However they are worded, all statements below give machine-learned estimates of the named method's results, not calculations or measurements. Some random noise has been added.

What does estimated r²SCAN give for the dopant segregation energy of boron substituting for Si at the interface of Si(110) with an overlayer of GdSi (remark: an idealized interface)? about -1.5 eV.
The estimated HSE06 full dissociation energy (cost of separating the cluster into a vacancy and individual dopants, all neutral) for a vacant site bordered by one Ge and three As in substitutional positions in diamond cubic elemental silicon (Fd-3m) is 5.5 eV.
Applied to Mo-site Ti paired with interstitial Ta (Ti_Mo–Ta_i) in 2H-MoS2 (P6_3/mmc), estimated HSE06 gives the complex binding energy (> 0 is attractive) for neutral defects as 1.5 eV.
The short answer is that the estimated HSE06 pair binding energy (positive = bound) for neutral pair from neutral constituents for interstitial C next to interstitial Mo in alpha-quartz GeO2 (P3121) is 3.89 eV.
The binding energy for neutral defects (positive = bound) obtained with estimated HSE06 for a vacancy of Cu next to interstitial Ru in Cu2O (Pn-3m) is 3.3 eV.
With estimated r2SCAN+rVV10, the relaxed work of adhesion for Ru(0001)/Si-terminated La2SiO5(010) with magnesium at a dose of 1.1e15 cm^-2 between film and substrate (remark: this method failed a lab check: a work of adhesion's change between two substrates) is 1.37 J m-2.
We report the estimated r²SCAN relaxed work of separation (impurity left on the energetically preferred surface) for the Cu(111)/baddeleyite-structured HfO2(-111) junction incorporating oxygen impurities at 3.4e14 cm⁻² (remark: not checked against measurements) as about 1.3 J m-2.
For a Si–W defect pair (Si_S–Wᵢ) in 2H-tungsten disulfide (P6₃/mmc), we find the estimated HSE06 association energy for neutral defects (positive if bound) to be 2.34 eV.
Modelling P on Ga's site next to Sb on Ga's site in wurtzite GaN (P63mc) with estimated HSE06, one finds that the E_bind (neutral pair from neutral constituents, energy cost of separating the pair) is 0.7 eV.
Question: For the (Ag_i–Cl_Ge) defect complex in germanium (Ge), what is the association energy (energy cost of separating the pair) for neutral defects in estimated HSE06? Answer: about 1.8 eV.
